Compound  Symmetry  Theory  High-frequency relative permittivity
PbGeSe2  No. 6  ML-r2SCAN and r2SCAN+rVV10  17